Learned estimates of DFT results for possibly hypothetical materials:

Compound; Functional; Remark; Ideal work of separation [J/m²]
Pm-3m TiIr3(100) on I41/amd In2S3(001); ML-r²SCAN+rVV10; this method failed a lab check; 2.57
B1 MgO(100) on a SiC(111)B (F-43m) substrate, coincidence cell 3; ML-r²SCAN+rVV10; this method failed a lab check; 1.59
C2/c Pd5B2(100) on F-43m ZnS(110); ML-r²SCAN+rVV10; this method failed a lab check; 1.31
monoclinic TaSb2(10-1) on a hexagonal Ru(0001) substrate; ML-r²SCAN+rVV10; this method failed a lab check; 2.60
Pnma CaSnO3(010) on P4/nmm Ba2OTe(001); ML-r²SCAN+rVV10; this method failed a lab check; 1.08
γ-Mg2GeO4(110) on a cubic SiC2N4(100) substrate; ML-r²SCAN+rVV10; this method failed a lab check; 1.77
P63/mmc V2AlC(0001) on Fd-3m Si(110), fit 4; ML-r²SCAN+rVV10; this method failed a lab check; 4.22
cubic Nb3Ge(100) on a cubic Rb2S(110) substrate; ML-r²SCAN+rVV10; this method failed a lab check; 1.14
R-3m B6O(01-12) on Im-3m Nb(110); ML-r²SCAN+rVV10; this method failed a lab check; 4.26
orthorhombic Li2PdO2(001) on a cubic La2Hf2O7(110) substrate; ML-r²SCAN+rVV10; this method failed a lab check; 0.94
cubic AcH2(111) on an orthorhombic LaRh(010) substrate; ML-r²SCAN+rVV10; this method failed a lab check; 1.10
cubic pyrochlore Ca2Nb2O7(110) on a rhombohedral InBO3(10-11) substrate, coincidence cell 2; ML-r²SCAN+rVV10; this method failed a lab check; 1.23
Pnma GeSe(100) on Pm-3m BaZrO3(100); ML-r²SCAN+rVV10; this method failed a lab check; 0.70
P63mc InN(11-20) on Fm-3m NaCl(100); ML-r²SCAN+rVV10; this method failed a lab check; 0.65
Fm-3m Ar(110) on Fm-3m Rb2S(110); ML-r²SCAN+rVV10; this method failed a lab check; 0.12
tetragonal MoB(001) on an orthorhombic Bi2SiO5(100) substrate; ML-r²SCAN+rVV10; this method failed a lab check; 1.88